Estimates, from a fitted model

The ML-estimated melting point of K0.21Cs0.79Cl takes the value 938 K.